Machine-learning estimates, not calculations

[surrogate r2SCAN+rVV10] hexagonal Y5Ge3(10-10) grown on antifluorite Na2Te(110) (remark: this method failed a lab check: work of separation): ideal work of separation = 1.02 J/m^2
[surrogate r2SCAN+rVV10] tetragonal NbPd3(112) grown on AlB2-type YSi2(10-11): ideal work of separation = 2.99 J/m^2
[surrogate r2SCAN+rVV10] molybdenum disilicide-structured MoSi2(110) covered by Cu(111) (remark: this method has passed no lab check, and failed one on pairs that react): ideal work of separation = 3.29 J/m^2
[surrogate r2SCAN+rVV10] tetragonal Fe2B(101) grown on ferroelectric orthorhombic HfO2(100) (remark: this method failed a lab check: work of separation): ideal work of separation = 1.47 J/m^2
[surrogate r2SCAN+rVV10] cubic Laves phase YNi2(111) grown on hexagonal Ta5N6(0001): ideal work of separation = 4.62 J/m^2
[surrogate r2SCAN+rVV10] CrB-type NiB(010) grown on TiSi2(111) (Fddd): ideal work of separation = 2.25 J/m^2
[surrogate r2SCAN+rVV10] trigonal TiS2(0001) grown on monoclinic HgCdO2(11-1): ideal work of separation = 0.46 J/m^2
[surrogate r2SCAN+rVV10] Sc-terminated aluminium diboride-structured ScB2(11−21) covered by Co(0001) (remark: this method has passed no lab check, and failed one on pairs that react): ideal work of separation = 2.76 J/m^2
[surrogate r2SCAN+rVV10] fcc Pb(100) grown on tetragonal Ba3SiO5(001) (remark: this method failed a lab check: work of separation): ideal work of separation = 0.74 J/m^2
[surrogate r2SCAN+rVV10] cubic Ir(110) grown on cubic AgBr(110) (remark: this method failed a lab check: work of separation): ideal work of separation = 1.83 J/m^2
[surrogate r2SCAN+rVV10] R-3c NdAlO3(01-12) on P21/c TaON(100): ideal work of separation = 2.26 J/m^2
[surrogate r2SCAN+rVV10] cubic YP(100) grown on hexagonal C(0001): ideal work of separation = 0.38 J/m^2
[surrogate r2SCAN+rVV10] Pm-3m Ni3Ge(110) on R-3m PdCoO2(01-15): ideal work of separation = 3.08 J/m^2
[surrogate r2SCAN+rVV10] rhombohedral MnTiO3(01-12) grown on cubic Rb2Se(110): ideal work of separation = 0.6 J/m^2
[surrogate r2SCAN+rVV10] P6/mmm NbB2(0001) on Pmmn CuTe(001): ideal work of separation = 2.2 J/m^2
[surrogate r2SCAN+rVV10] tetragonal TiAl(110) grown on cubic Li2Te(111) (remark: this method failed a lab check: work of separation): ideal work of separation = 0.8 J/m^2